# Approximate values from a learned model (not simulated directly)

- Ni5Si [C2/m]: ML-DFT (r2SCAN) estimated band gap 0.00 eV
- thallium(I) fluoride (TlF) [Fm-3m]: ML-DFT (r2SCAN) (remark: without LO-TO splitting) top optical phonon 149 cm-1
- melt-quenched amorphous silicon aluminum scandium strontium oxynitride (Al/(Si+Al+Sc+Sr) = 0.24, Sc/(Si+Al+Sc+Sr) = 0.16, Sr/(Si+Al+Sc+Sr) = 0.16, N/(N+O) = 0.12): ML-DFT (r2SCAN) (remark: a learned potential made the glass) estimated gap with tail states 3.67 eV
- Hf6CrFe2Ru2Rh3 [Fmm2]: ML-DFT (r2SCAN) plasma frequency 2.96 eV